{"compound": "orthorhombic V4MnRu", "space_group": "Cmmm", "method": "ML-r2SCAN", "Drude plasma frequency [eV]": 4.5}